Approximate values from a learned model for possibly hypothetical materials (not first-principles results)

compound & functional & ρ [g/cc] \\
\hline
amorphous Si47La42Al11 oxynitride with 21% N & an ML model of a learned potential & 4.50 \\
non-crystalline Si$_{28}$Se$_{54}$S$_{18}$ & an ML model of a learned potential & 2.79 \\
non-crystalline Ge$_{33}$Si$_{11}$Se$_{56}$ & an ML model of a learned potential & 4.18 \\
amorphous As24Si25S51 & an ML model of a learned potential & 2.25 \\